non-crystalline Ge-Te-Sb-Se (33 at.% Te, 20 at.% Sb and 14 at.% Se, balance Ge)
functional: ML-r2SCAN+D3
remark: a learned potential made the glass
E<sub>form</sub>: 0.01 eV per atom

non-crystalline SiTiON (33.6 at.% Si, 2.5 at.% Ti, 47.3 at.% O and 16.6 at.% N)
functional: ML-DFT-r2SCAN
remark: a learned potential made the glass
E<sub>form</sub>: -2.35 eV per atom

amorphous Ta70Yb30 oxide
functional: ML-DFT-r2SCAN
remark: a learned potential made the glass
E<sub>form</sub>: -2.92 eV per atom

non-crystalline SiYTaON (22.4 at.% Si, 12.3 at.% Y, 3.9 at.% Ta, 38.7 at.% O and 22.7 at.% N)
functional: ML-DFT-r2SCAN
remark: a learned potential made the glass
E<sub>form</sub>: -2.46 eV per atom

non-crystalline silicon aluminum oxide (Si<sub>0.84</sub>Al<sub>0.16</sub>O<sub>1.92</sub>)
functional: ML-DFT-r2SCAN
remark: a learned potential made the glass
E<sub>form</sub>: -2.93 eV per atom

non-crystalline silicon yttrium titanium oxide (Si<sub>0.75</sub>Y<sub>0.22</sub>Ti<sub>0.03</sub>O<sub>1.89</sub>)
functional: ML-DFT-r2SCAN
remark: a learned potential made the glass
E<sub>form</sub>: -3.10 eV per atom

non-crystalline As-Se-S-Ge (18 at.% Se, 7 at.% S and 3 at.% Ge, balance As)
functional: ML-r2SCAN+D3
remark: a learned potential made the glass
E<sub>form</sub>: 0.05 eV per atom

non-crystalline Se-S-As (41 at.% S and 13 at.% As, balance Se)
functional: ML-r2SCAN+D3
remark: a learned potential made the glass
E<sub>form</sub>: 0.07 eV per atom